{"formula": "amorphous Zr62Al38 oxide", "xc": "ML-r²SCAN+rVV10", "remark": "a learned potential made the glass", "modulus of elasticity in tension [GPa]": 145}
{"formula": "a-Al0.33Hf0.28Ti0.19Nb0.2Ox", "xc": "ML-r²SCAN+rVV10", "remark": "a learned potential made the glass", "modulus of elasticity in tension [GPa]": 130}
{"formula": "a-Si–As–Sb–Se (20 at.% Si, 31 at.% As, 12 at.% Sb and 37 at.% Se)", "xc": "ML-r²SCAN+rVV10", "remark": "a learned potential made the glass", "modulus of elasticity in tension [GPa]": 20.4}
{"formula": "a-Al0.66Ge0.34Ox", "xc": "ML-r²SCAN+rVV10", "remark": "a learned potential made the glass", "modulus of elasticity in tension [GPa]": 129}
{"formula": "a-Al0.71Mg0.11Zr0.11Hf0.07Ox", "xc": "ML-r²SCAN+rVV10", "remark": "a learned potential made the glass", "modulus of elasticity in tension [GPa]": 150}
{"formula": "a-Hf0.52Mg0.48Ox", "xc": "ML-r²SCAN+rVV10", "remark": "a learned potential made the glass", "modulus of elasticity in tension [GPa]": 141}
{"formula": "Co–Fe–Ta metallic glass (73 at.% Co, 18 at.% Fe and 9 at.% Ta)", "xc": "ML-r2SCAN", "remark": "a learned potential made the glass; the modulus is about 15% above a fully relaxed glass's", "modulus of elasticity in tension [GPa]": 165}
{"formula": "a-Hf-Si-Ti-O-N (cation ratio Hf:Si:Ti = 62:35:3, N/(N+O) = 0.41)", "xc": "ML-r²SCAN+rVV10", "remark": "a learned potential made the glass", "modulus of elasticity in tension [GPa]": 150}
{"formula": "a-SnTaZnOx (Sn:Ta:Zn = 76:18:6)", "xc": "ML-r²SCAN+rVV10", "remark": "a learned potential made the glass", "modulus of elasticity in tension [GPa]": 120}
{"formula": "amorphous Mo64Si20Ta12La4 oxide", "xc": "ML-r²SCAN+rVV10", "remark": "a learned potential made the glass", "modulus of elasticity in tension [GPa]": 46.6}
{"formula": "amorphous In84Mg10Ti6 oxide", "xc": "ML-r²SCAN+rVV10", "remark": "a learned potential made the glass", "modulus of elasticity in tension [GPa]": 111}
{"formula": "a-Ga–Ge–Se (33 at.% Ga, 32 at.% Ge and 35 at.% Se)", "xc": "ML-r²SCAN+rVV10", "remark": "a learned potential made the glass", "modulus of elasticity in tension [GPa]": 59}